Properties predicted by machine learning for known or invented materials:

| crystal | symmetry | system | functional | remark | result |
|---|---|---|---|---|---|
| Rh(001) on B-ended HfB2(0001) (aluminium diboride structure) | - | - | ML-r2SCAN+rVV10 | this method failed a lab check | interface separation energy 5.68 J/m^2 |
| CsTaSb2 | No. 13 | - | ML-r2SCAN+rVV10 | - | ω_p 1.85 eV |
| RbGe3As3 | Pnma | interstitial Na, in the growth that favours it most | ML-r2SCAN+rVV10 with HSE06 band edges | further charges may be stable | defect formation energy with E_F halfway between the VBM and CBM 0.97 eV |
| VNiSi | No. 191 | - | ML-r²SCAN | - | estimated band gap 0.00 eV |
| Te16SeO47 | C2 | - | ML-r²SCAN | - | bulk modulus 112 GPa |
| YSc2Ga4 | No. 71 | - | ML-r²SCAN | - | estimated band gap 0.00 eV |
| gold(111)/aluminum fluoride (01−12) stack | - | - | ML-r2SCAN+rVV10 with HSE06 band edges | - | Schottky barrier Φ_n 2.30 eV |
| Zr2Ag contact to InGaP2(110) | - | - | ML-r2SCAN with HSE06 band edges | this method failed a lab check | Schottky barrier Φ_n 0.81 eV |
| monolayer PdSe2 on V(110) | - | - | ML-r2SCAN+rVV10 | - | unrelaxed work of separation W_sep 5.47 J/m^2 |
| Ga9Sb31Te52Se8 glass | - | - | ML-r2SCAN+rVV10 | a learned potential made the glass | Young's modulus of elasticity 21.6 GPa |
| LiAlSi(110) (F-43m) deposited on silver selenate (011) (Fddd) | - | - | ML-r2SCAN+rVV10 | this method failed a lab check | work of separation per unit area 2.44 J/m^2 |
| YCu5Si | No. 62 | - | ML-r²SCAN | - | bulk modulus 130 GPa |
| WPtSi4 | No. 164 | - | ML-r²SCAN | - | shear modulus of elasticity 65 GPa |
| Mg2Nb2O7 | Cmc21 | Mg migration by the vacancy mechanism, charge: 2, path: the easiest | ML-r2SCAN on a learned potential's paths | - | activation energy for migration 1.61 eV |
| Mg2TiVN4 (100) | No. 119 | - | ML-r²SCAN | - | workfunction 3.28 eV |
| Cu2BeSnSe4 | No. 82 | - | ML-r²SCAN | - | bulk modulus 68 GPa |
| Cs3Mg(CO3)2Cl | No. 129 | T = 300 K | ML-r²SCAN | - | lattice thermal conductivity without isotope scattering 0.91 W/m·K |
| HgIn(11-20) (R-3m) deposited on Nb3B2(100) (P4/mbm) | - | - | ML-r2SCAN+rVV10 | this method failed a lab check | work of separation per unit area 2.88 J/m^2 |
| Fd-3m Mg2GeO4(110) on P-3m1 CaMg2As2(10-11) | - | - | ML-r2SCAN+rVV10 | this method failed a lab check | work of separation per unit area 1.46 J/m^2 |
| RuO2 on ZnSe(110) | - | - | ML-r²SCAN | - | specific interfacial energy -0.08 J/m^2 |
| Pt3Sn(111) on AlF3(10−10) (rhombohedral trifluoride structure) | - | - | ML-r2SCAN+rVV10 | this method failed a lab check | interface separation energy 0.23 J/m^2 |
| CaYRh6B4 | No. 47 | - | ML-r²SCAN | - | estimated band gap 0.00 eV |
| Co2CuAl3 | No. 123 | Al–Cu antisite pair, charge: 0 | ML-r²SCAN | - | swap energy ΔE_swap for two nearby atoms 0.96 eV |
| Lu2S3 | Pnma | neutral S vacancy, S-rich | ML-r²SCAN | - | E_form 3.28 eV |